Approximate values: calculated results with some random noise added.

Checked the approximate HSE06 hybrid DFT binding energy Eb for n-type limit, EF = Ec (positive = bound) for In_Ga–V_N in wurtzite gallium nitride and got about 0.56 eV.
[approximate HSE06 hybrid DFT] The binding energy Eb for n-type limit, EF = Ec (positive = bound) for C_O–Si_Hf in polar orthorhombic hafnium oxide (No. 29) (remark: some electrons of C_O–Si_Hf(-4) may be the host's own) is about -0.2 eV.
Note that the approximate PBE0 binding energy Eb for (Lu_Hf–Y_Hf)^{••} from Lu_Hf^{•} + Y_Hf^{•} (positive = bound) for Lu_Hf–Y_Hf in baddeleyite-type hafnium oxide (remark: the host may rearrange around Lu_Hf–Y_Hf(+2); the host may rearrange around Y_Hf(+1)) is 0.96 eV.
The approximate HSE06 hybrid DFT data give the binding energy Eb for (Sc_Ga–Li_i)^{•} from Sc_Ga^{×} + Li_i^{•} (positive = bound) for Sc on Ga's site next to interstitial Li in wurtzite GaN (P63mc) as about 0.34 eV.
Approximate HSE06 hybrid DFT | F_O–Zr_Si in α-quartz silica (No. 154) | binding energy Eb for n-type limit, EF = Ec (positive = bound) | 0.71 eV
Using approximate HSE06 hybrid DFT, we find that the binding energy Eb for p-type limit, EF = Ev (positive = bound) for B_Si–H_i in zinc-blende Si0.5Ge0.5 (compositionally ordered alloy) (remark: B_Si–H_i(0) can rearrange into a lower defect; B_Si(-1) can rearrange into a lower defect) is about 1.05 eV.
The binding energy Eb for p-type limit, EF = Ev (positive = bound) that approximate HSE06 hybrid DFT assigns to Al on Zn's site next to P on Te's site in ZnTe (F-43m) is 0.5 eV.
The approximate HSE06 hybrid DFT data give the binding energy Eb for (C_N–O_N)^{×} from C_N′ + O_N^{•} (positive = bound) for C_N–O_N in h-boron nitride as 1.62 eV.
The approximate HSE06 hybrid DFT binding energy Eb for (F_O–V_O)^{•} from F_O^{•} + V_O^{×} (positive = bound) for F_O–V_O in monoclinic hafnium oxide (No. 14) is 0.4 eV.
Entry for Y_Hf–Y_Hf in ferroelectric orthorhombic hafnium oxide: approximate PBE0 binding energy Eb for (Y_Hf–Y_Hf)^{×} from Y_Hf^{×} + Y_Hf^{×} (positive = bound) = about 0.42 eV.
For Si_Zr–Ta_Zr in monoclinic zirconia (No. 14), we find the approximate r2SCAN meta-GGA binding energy Eb for (Si_Zr–Ta_Zr)^{•} from Si_Zr^{×} + Ta_Zr^{•} (positive = bound) to be about 0.86 eV.
The binding energy Eb for (F_O–Mg_Al)^{×} from F_O^{•} + Mg_Al′ (positive = bound) for F_O–Mg_Al in θ-alumina (No. 12), according to approximate r2SCAN meta-GGA, is about 1.14 eV.
In approximate HSE06 hybrid DFT, the binding energy Eb for p-type limit, EF = Ev (positive = bound) associated with S on C's site next to interstitial O in 4H-SiC (P63mc) (remark: S_C–O_i(+2) is lower with its parts further apart) is about -0.62 eV.
For B_Mg–Ti_Mg in B1 magnesium oxide (remark: B_Mg–Ti_Mg can rearrange into a lower defect), the approximate HSE06 hybrid DFT binding energy Eb for p-type limit, EF = Ev (positive = bound) is about -0.09 eV.
Going by approximate PBE0, the binding energy Eb for (C_O–Si_Al)^{•••} from C_O^{••} + Si_Al^{•} (positive = bound) for C on O's site next to Si on Al's site in alpha-Al2O3 (R-3c) should be about -0.41 eV.
The binding energy Eb for (Sc_Hf–F_i)′′ from Sc_Hf′ + F_i′ (positive = bound) that approximate r2SCAN meta-GGA assigns to Sc on Hf's site next to interstitial F in monoclinic HfO2 (P21/c) (remark: Sc_Hf–F_i can rearrange into a lower defect; F_i can rearrange into a lower defect) is 0.03 eV.
If approximate PBE0 is used for Hf_Al–Ti_Al in 2H-aluminum nitride, the resulting binding energy Eb for (Hf_Al–Ti_Al)′ from Hf_Al^{×} + Ti_Al′ (positive = bound) is about 1.24 eV.
The binding energy Eb for (Cl_S–Cl_S)^{×} from Cl_S^{×} + Cl_S^{×} (positive = bound) that approximate r2SCAN meta-GGA assigns to Cl_S–Cl_S in 2H-tungsten disulfide is 0.26 eV.
